Estimates from a network trained on simulations for known or invented materials (not calculations)

ML-DD-RSH-CAM run on AuGaZrO₄ [No. 2], O vacancy (V_O) (remark: further charges may be stable) finished: transition level ε(+1/0) measured from the VBM = 1.31 eV
ML-hybrid DFT (HSE06) run on Li₄Sb₃NbO₁₂ [No. 146], O vacancy (V_O) (remark: further charges may be stable) finished: transition level ε(+1/0) measured from the VBM = 3.10 eV
ML-r²SCAN with HSE06 band edges run on PbUO₄ [No. 57], F at the O position (F_O) (remark: further charges may be stable) finished: transition level ε(+1/0) measured from the VBM = 1.65 eV
ML-r²SCAN with HSE06 band edges run on Ba2InAlO5 [Imma], O vacancy (remark: further charges may be stable) finished: transition level ε(+1/0) measured from the VBM = 2.39 eV
ML-r²SCAN+rVV10 with HSE06 band edges run on Ca₅Sn₂Sb₆ [No. 55], Sn vacancy (V_Sn) (remark: further charges may be stable) finished: transition level ε(+1/0) measured from the VBM = 0.11 eV
ML-hybrid DFT (HSE06) run on Sb₂Te₂S [No. 166], F at the Te position (F_Te) (remark: further charges may be stable) finished: transition level ε(+1/0) measured from the VBM = 0.43 eV
ML-r²SCAN+rVV10 with HSE06 band edges run on BaCuInS3 [Cm], F on S's site (remark: further charges may be stable) finished: transition level ε(+1/0) measured from the VBM = 1.19 eV
ML-hybrid DFT (HSE06) run on Y₂O₂Te [No. 139], Cl at the O position (Cl_O) (remark: further charges may be stable) finished: transition level ε(+1/0) measured from the VBM = 1.52 eV
ML-r²SCAN with HSE06 band edges run on YRh(BO₃)₂ [No. 148], N at the O position (N_O) (remark: further charges may be stable) finished: transition level ε(+1/0) measured from the VBM = 0.77 eV
ML-hybrid DFT (HSE06) run on Ga₃O₃(AsO₄) [No. 160], In at the O position (In_O) (remark: further charges may be stable) finished: transition level ε(+1/0) measured from the VBM = 3.90 eV
ML-r²SCAN with HSE06 band edges run on Mg₁₁As₄Se₅ [No. 6], Se-on-Mg antisite (Se_Mg) (remark: further charges may be stable) finished: transition level ε(+1/0) measured from the VBM = 0.47 eV
ML-r²SCAN+rVV10 with HSE06 band edges run on WO(P2O7) [C2/m], Ta on W's site (remark: further charges may be stable) finished: transition level ε(+1/0) measured from the VBM = 0.56 eV
ML-hybrid DFT (HSE06) run on ordered Cs₀.₂₅Rb₀.₇₅LaS₂ [No. 166], S vacancy (V_S) (remark: further charges may be stable) finished: transition level ε(+1/0) measured from the VBM = 3.13 eV
ML-r²SCAN with HSE06 band edges run on loellingite FeAs₂, O at the As position (O_As) (remark: further charges may be stable) finished: transition level ε(+1/0) measured from the VBM = 0.65 eV
ML-r²SCAN+rVV10 with HSE06 band edges run on La₂YCuS₅ [No. 62], S vacancy (V_S) (remark: further charges may be stable) finished: transition level ε(+1/0) measured from the VBM = 1.47 eV
ML-r²SCAN with HSE06 band edges run on Ag₂Ti₄O₉ [No. 12], S at the O position (S_O) (remark: further charges may be stable) finished: transition level ε(+1/0) measured from the VBM = 0.73 eV
ML-DD-RSH-CAM run on Cs₅GeAs₃ [No. 62], As vacancy (V_As) (remark: further charges may be stable) finished: transition level ε(+1/0) measured from the VBM = 1.43 eV
ML-hybrid DFT (HSE06) run on ordered Cd₀.₈Zn₀.₂Se [No. 160], Hg at the Cd position (Hg_Cd) (remark: further charges may be stable) finished: transition level ε(+1/0) measured from the VBM = 0.01 eV
ML-r²SCAN with HSE06 band edges run on ZnIn₂O₄ [No. 227], C at the O position (C_O) (remark: further charges may be stable) finished: transition level ε(+1/0) measured from the VBM = 2.31 eV
ML-r²SCAN with HSE06 band edges run on Sr7CaTa32O88 [P312], Sr on Ta's site (remark: further charges may be stable) finished: transition level ε(+1/0) measured from the VBM = 0.91 eV
ML-r²SCAN with HSE06 band edges run on Mg₂C [No. 225], Cu at the Mg position (Cu_Mg) (remark: further charges may be stable) finished: transition level ε(+1/0) measured from the VBM = 0.40 eV
ML-hybrid DFT (HSE06) run on SrSc₂Se₄ [No. 62], F at the Se position (F_Se) (remark: further charges may be stable) finished: transition level ε(+1/0) measured from the VBM = 1.82 eV
ML-r²SCAN with HSE06 band edges run on RuMo₂Se₄ [No. 2], F at the Se position (F_Se) (remark: further charges may be stable) finished: transition level ε(+1/0) measured from the VBM = 0.74 eV
ML-r²SCAN with HSE06 band edges run on C12H7Cl4NO2S [P-1], S vacancy (remark: further charges may be stable) finished: transition level ε(+1/0) measured from the VBM = 0.27 eV
ML-DD-RSH-CAM run on SrY₂Si₃O₁₀ [No. 2], Br at the O position (Br_O) (remark: further charges may be stable) finished: transition level ε(+1/0) measured from the VBM = 6.93 eV
ML-hybrid DFT (HSE06) run on CuIn₂PSe₂ [No. 119], In-on-Cu antisite (In_Cu) (remark: further charges may be stable) finished: transition level ε(+1/0) measured from the VBM = 0.79 eV
ML-hybrid DFT (HSE06) run on K(NH₃)BH₄ [No. 62], C at the N position (C_N) (remark: further charges may be stable) finished: transition level ε(+1/0) measured from the VBM = 3.99 eV
ML-r²SCAN with HSE06 band edges run on SiC [No. 156], P at the C position (P_C) (remark: further charges may be stable) finished: transition level ε(+1/0) measured from the VBM = 2.70 eV
ML-r²SCAN with HSE06 band edges run on MgMoO4 [C2/m], As on O's site (remark: further charges may be stable) finished: transition level ε(+1/0) measured from the VBM = 2.73 eV
ML-hybrid DFT (HSE06) run on Pt₂SnSe₆ [No. 12], interstitial Pt (Ptᵢ) (remark: further charges may be stable) finished: transition level ε(+1/0) measured from the VBM = 0.63 eV
ML-r²SCAN with HSE06 band edges run on ordered NiHf₀.₅Zr₀.₅S₃ [No. 12], F at the S position (F_S) (remark: further charges may be stable) finished: transition level ε(+1/0) measured from the VBM = 1.16 eV